Machine-learning estimates, not calculations

Q: What does ML-estimated HSE06 give for the 1NN complex of the Y_Hf substitutional defect with the B-on-Hf substitution in monoclinic HfO2 (remark: shallow levels aren't counted)?
A: The +1/0 level below the conduction band minimum is 5.18 eV.